Sc4H4O5N in P-1 by ML-r2SCAN+rVV10 shifted to the HSE06 gap => photovoltaic efficiency limit of a 0.5 μm film from direct optical transitions 0.0 %
Rb2AgLuF6 in Fm-3m by ML-r2SCAN shifted to the HSE06 gap => photovoltaic efficiency limit of a 0.5 μm film from direct optical transitions 0.0 %